Surrogate-model predictions

compound  case  method  pairing energy (positive if bound) for Fermi energy at mid-gap [eV]
cubic indium(III) oxide  F_O–Fe_i complex  ML-HSE06  -0.72